Properties predicted by machine learning for materials that may not exist

crystal  space group  system  method  remark  result
monoclinic Pb₂CuFeTb₂F₁₅  P2₁  Cu/Fe site exchange, charge: 0  ML-DFT-r2SCAN  -  antisite pair formation energy (nearby sites) 0.22 eV
La4MgPd  F-43m  (331) surface  ML-r2SCAN+rVV10  -  vacuum work function 3.04 eV
a-In-B-Si-Zn-O (cation ratio In:B:Si:Zn = 66:22:6:6)  -  -  ML-r2SCAN with HSE06's shift  a learned potential made the glass; this method failed a lab check  estimated Eg (Tauc) 2.74 eV
amorphous lanthanum-selenium-sulfur (30 at.% La, 47 at.% Se and 23 at.% S)  -  -  ML-r2SCAN+rVV10  a learned potential made the glass  volumetric mass density 5.40 g/cm3
tetragonal ZnCu₂GeS₄  I4̄2m  Ca incorporated on the Cu sublattice  an ML model of the study of a defect (r2SCAN, against HSE06's band edges)  further charges may be stable  defect formation energy for a midgap Fermi level, minimized over the allowed atomic chemical potentials 1.96 eV
CaBiReO6  P-1  -  ML-DFT-r2SCAN  -  electronic contribution to the dielectric constant from r2SCAN 4.67
trigonal Zn₂PdSc₃  P3̄m1  -  ML-DFT-r2SCAN  -  E_form -0.58 eV/atom
triclinic C₃₆H₃₄N₂  P1̄  N self-interstitial  ML-r2SCAN with HSE06 band edges  further charges may be stable  acceptor level (−/0) above Ev 2.73 eV